Estimates, from a fitted model

# ML-estimated electrical resistivity ρ [μΩ cm]; ML-estimated Young modulus [GPa]
O2PdW, 33.1 200
RuTe, 58 140
HfNbTaNZrC5, 78 480
Eu2Zn3Ag9As7, 117 66
MgHf2C, 34.9 170
ZrRh0.4Pt0.6Ge, 274 220
Sm3FeO (space group Pm-3m), 226 90
Mo0.02Nb0.98Fe6Ge6, 123 240